# A fitted model's guesses for known or invented materials

Calculations on Cs3MnMoF12 (Cmc21) with ML-r2SCAN+U yield a magnetisation of 0.144 T. With ML-r²SCAN, we obtain for VNi2Sn9 (P4/mmm) a magnetisation of 0.001 T.